Approximate values from a learned model for real and hypothetical materials (not first-principles results).

[ML-r2SCAN+rVV10] NaKB2Br8 (P-3, #147): hole mass = 5 m_e
[ML-r2SCAN+U+rVV10] Rb3CrCl6 (R-3c): hole mass = 11 m_e
[ML-r²SCAN] VTl4As3O15 (P-1, #2): hole mass = 6 m_e
[ML-r2SCAN+rVV10, averaged at 300 K] SnTiZr2O8 (P2, #3): mean hole mass = 3 mₑ
[ML-r2SCAN+U] Cd2Mn2Si4O11(OH)4·2H2O (C2, #5): hole mass = 10 m_e
[ML-r2SCAN+rVV10] CaCdSSe (I212121): hole mass = 1.4 m_e
[ML-r2SCAN+rVV10] Pt4CdTl2Se5S5 (Cm, #8): hole mass = 1.2 m_e
[ML-r2SCAN+rVV10] C16H18NPS2 (P-1, #2): hole mass = 9 m_e